Task: estimate the ML-r2SCAN+rVV10 with HSE06 band edges result for Fm-3m TaN(100) on C2/c Bi2Se3O10(11-1) (remark: this method failed a lab check).
Answer: n-type barrier height 0.94 eV

Q: What does ML-r2SCAN+rVV10 give for YBiS3 (space group Pnma)?
A: The K0 is 54 GPa.